Learned estimates of DFT results for known or invented materials

Calculations on amorphous Ge73In27 oxide with ML-r2SCAN (remark: a learned potential made the glass) yield a total dielectric constant (electronic + ionic) of 9.3.